# Neural-network predictions for materials that may not exist (not simulated directly)

When Ti3Al(0001) [P63/mmc] deposited on BaF2(110) [Fm-3m], coincidence cell 3 is calculated with ML-r2SCAN+rVV10 with HSE06 band edges (remark: this method failed a lab check), the electron barrier is 1.7 eV.
We ran ML-r2SCAN+rVV10 with HSE06 band edges on Y2C(10-14) [R-3m] deposited on BaS(100) [Fm-3m] (remark: this method failed a lab check) and found that its electron barrier is 0.1 eV.
When Cmcm ZrSi2(021) on I4/mmm Ba2PbO4(001) is calculated with ML-r2SCAN+rVV10 with HSE06 band edges (remark: this method failed a lab check), the electron barrier is -0.2 eV.
We ran ML-r2SCAN+rVV10 with HSE06 band edges on Pm-3m MgPd(110) on P63/mmc WSe2(0001) (remark: this method failed a lab check) and found that its electron barrier is 0.5 eV.
When Ti2N(210) [P42/mnm] deposited on TlI(010) [Cmcm] is calculated with ML-r2SCAN+rVV10 with HSE06 band edges (remark: this method failed a lab check), the electron barrier is 0.4 eV.
When NbAu2(11-20) [P6/mmm] deposited on SrSnO3(101) [Pnma], coincidence cell 2 is calculated with ML-r2SCAN+rVV10 with HSE06 band edges (remark: this method failed a lab check), the electron barrier is 0.4 eV.
We ran ML-r2SCAN+rVV10 with HSE06 band edges on Rh(111) [Fm-3m] deposited on ZnAl2S4(111) [Fd-3m] (remark: this method failed a lab check) and found that its electron barrier is 1.4 eV.
When Sc3InN(111) [Pm-3m] deposited on Si(110) [Fd-3m], coincidence cell 2 is calculated with ML-r2SCAN+rVV10 with HSE06 band edges (remark: this method failed a lab check), the electron barrier is 0.5 eV.
We ran ML-r2SCAN+rVV10 with HSE06 band edges on Hf5Si3(0001) [P63/mcm] deposited on Y2SiO5(11-1) [C2/c] (remark: this method failed a lab check) and found that its electron barrier is 1.4 eV.
We ran ML-r2SCAN+rVV10 with HSE06 band edges on YSi2(001) [I41/amd] deposited on CuAlS2(101) [I-42d] (remark: this method failed a lab check) and found that its electron barrier is 1.8 eV.
We ran ML-r2SCAN+rVV10 with HSE06 band edges on Ni(111) [Fm-3m] deposited on MoS2(0001) [P63/mmc] (remark: this method failed a lab check) and found that its electron barrier is 0.6 eV.
We ran ML-r2SCAN+rVV10 with HSE06 band edges on P21/c MoO2(010) on Pa-3 RuS2(100) (remark: this method failed a lab check) and found that its electron barrier is 0.4 eV.
When Pt(110) [Fm-3m] deposited on Rb2PtCl6(111) [Fm-3m], coincidence cell 3 is calculated with ML-r2SCAN+rVV10 with HSE06 band edges (remark: this method failed a lab check), the electron barrier is 0.5 eV.
We ran ML-r2SCAN+rVV10 with HSE06 band edges on P63/mmc Hf2S(0001) on I-4 BAsO4(100) (remark: this method failed a lab check) and found that its electron barrier is 1.8 eV.
When ScAs(100) [Fm-3m] deposited on Cu3TaTe4(100) [P-43m], coincidence cell 2 is calculated with ML-r2SCAN+rVV10 with HSE06 band edges (remark: this method failed a lab check), the electron barrier is 0.7 eV.
We ran ML-r2SCAN+rVV10 with HSE06 band edges on Pm-3m TiIr3(110) on R-3c AlF3(11-20) (remark: this method failed a lab check) and found that its electron barrier is 3.3 eV.
We ran ML-r2SCAN+rVV10 with HSE06 band edges on MoSi2(101) [I4/mmm] deposited on BaB2O4(11-20) [R3c] (remark: this method failed a lab check) and found that its electron barrier is 2.3 eV.
We ran ML-r2SCAN+rVV10 with HSE06 band edges on P63/mmc Zn(10-10) on Pbcm TlF(100) (remark: this method failed a lab check) and found that its electron barrier is 1.2 eV.
We ran ML-r2SCAN+rVV10 with HSE06 band edges on VTc(110) [Pm-3m] deposited on CuAlS2(110) [I-42d], coincidence cell 2 (remark: this method failed a lab check) and found that its electron barrier is 1.2 eV.
We ran ML-r2SCAN+rVV10 with HSE06 band edges on P-3m1 PtSe2(0001) on Pnma Cd2GeAs4(001), fit 3 (remark: this method failed a lab check) and found that its electron barrier is 0.7 eV.
When P-3m1 Ni2In3(10-10) on P63/mmc HfS2(0001), fit 2 is calculated with ML-r2SCAN+rVV10 with HSE06 band edges (remark: this method failed a lab check), the electron barrier is 0.2 eV.
We ran ML-r2SCAN+rVV10 with HSE06 band edges on Fm-3m Pt(100) on P4/nmm TmOI(001), fit 2 (remark: this method failed a lab check; 4f levels left out) and found that its electron barrier is 1.7 eV.
We ran ML-r2SCAN+rVV10 with HSE06 band edges on Mo(100) [Im-3m] deposited on RuSb2(101) [Pnnm] (remark: this method failed a lab check) and found that its electron barrier is 0.3 eV.
We ran ML-r2SCAN+rVV10 with HSE06 band edges on TiC(100) [Fm-3m] deposited on Ta3N5(001) [Cmcm] (remark: this method failed a lab check) and found that its electron barrier is 0.8 eV.